Surrogate-model predictions

Ti (0001)/ScNi2 (111) stack | surrogate r2SCAN+rVV10 | work of interfacial separation: 5.2 J m⁻²